Rough figures, taken from calculations and perturbed at random.

The p-type barrier height that approximate r²SCAN+rVV10 with HSE06 band edges assigns to Pm-3m TiIr3(100) on Fm-3m PbSe(100) (remark: this method failed a lab check: a barrier's change between two metals on one substrate) is about 0.6 eV.
For the lowest site segregation energy ΔE_seg of Cd in Ti at 900 K, approximate r²SCAN yields -0.27 eV.
In approximate HSE, the metastable donor level (1+/0) above Ev associated with C on the N site adjacent to Li on the Al site (CN–LiAl) in 2H-AlN (remark: C_N–Li_Al can rearrange into a lower defect) is about 1.85 eV.
System: As on N's site next to interstitial H in wurtzite GaN (P63mc); functional: approximate r²SCAN; metastable acceptor level (0/1−) above Ev: 1.74 eV.
